Crystal & Space group & Case & Method & Ionisation energy [eV] \\
\hline
MgAlTl2GaO7 & P21/m & (100) surface & ML-r2SCAN & 6.46 \\